All values below are estimates from a machine-learned model of what the named method would give, not calculations or measurements. Some random noise has been added.

Here the dopant segregation energy (best interface site relative to the semiconductor interior, negative if the interface is preferred) for an extra B atom between lattice sites at an interface site in the Pt (fcc)/SiGe(110) stack (remark: an idealized interface) is given by surrogate DFT-r2SCAN as -2.51 eV.
At the surrogate DFT-r2SCAN level, the solute segregation energy (energy with the dopant at its preferred interface site less that with it in the semiconductor) for C at an interstitial site in the interfacial region of Pt$_{2}$Si (ThH2 type)/Si(111) (remark: an idealized interface) is about -0.3 eV.
With exchange and correlation described by surrogate DFT-HSE06, the binding energy of the complex (neutral defects, isolated defects minus complex) for a nearest-neighbor B_i–Ru_i pair in 3C-silicon carbide is about 2.27 eV.
We consider the In(101)/TiSi(210) stack with 0.60 ML of S between the layers (remark: this method has passed no lab check, and failed one on pairs that react), for which the surrogate r2SCAN+rVV10 interfacial work of separation (both surfaces relaxed, impurity retained by the one that binds it more strongly) is about 0.6 J/m2.
We report the surrogate DFT-HSE06 neutral-interstitial binding energy for an extra Cu atom between lattice sites added to a cluster of one C substituted next to a vacancy in diamond cubic Si (Fd-3m) as about 4.09 eV.
For the binding energy (isolated defects minus complex) for neutral defects of arsenic incorporated on the fluorine sublattice paired with tellurium incorporated on the fluorine sublattice in fluorite CaF2, surrogate DFT-HSE06 yields about 2.8 eV.
In surrogate DFT-HSE06, the total binding energy associated with a single Sn4V defect in diamond cubic Si (remark: all defects neutral) is about 3.36 eV.
Note that the surrogate DFT-HSE06 binding energy (neutral pair from neutral constituents, energy released on pairing) for zinc in an interstitial position adjacent to hydrogen incorporated on the arsenic sublattice in cubic boron arsenide is 4.14 eV.
With the surrogate r2SCAN+rVV10 functional, the impurity-modified work of separation for the Co(0001)/tetragonal zirconia-type ZrO$_{2}$(001) stack with O at a dose of 1.2e15 cm^-2 between the layers (remark: this method failed a lab check: a work of adhesion's change between two substrates) works out to about 0.3 J/m2.
With exchange and correlation described by surrogate DFT-HSE06, the binding energy Eb for neutral pair from neutral constituents (positive means attraction) for boron in an interstitial position neighboring substitutional indium on the silicon site in 4H-carborundum is 2.7 eV.
We consider interstitial Au attached to a vacancy decorated with one As on adjacent substitutional sites in Ge, for which the surrogate DFT-HSE06 capture energy (drop in energy on adding one neutral interstitial to the neutral cluster) is about 4.07 eV.
Turning to the Pt(001)/WO$_{3}$(001) interface after the addition of 0.62 ML of Si (remark: this method failed a lab check: a work of adhesion's change between two substrates), the surrogate r2SCAN+rVV10 interfacial work of separation (both surfaces relaxed, impurity retained by the one that binds it more strongly) amounts to 1.48 J/m2.
If you need the dopant segregation energy for interstitial Na at the interface between PdGe and Si(111) (remark: an idealized interface), surrogate DFT-r2SCAN gives about -0.85 eV.
For one Se atom in place of a host Si atom at the buried interface of Nb-covered Si(110) (remark: an idealized interface), the segregation energy per atom (most stable interface position minus a position inside the semiconductor) at the surrogate DFT-r2SCAN level of theory is -2.4 eV.
For a defect pair in ML WS$_{2}$ with the O adatom next to Bi substituting for S, the surrogate DFT-HSE06 pair stabilization energy (energy saved by combining two neutral defects into a neutral complex) is 0.5 eV.
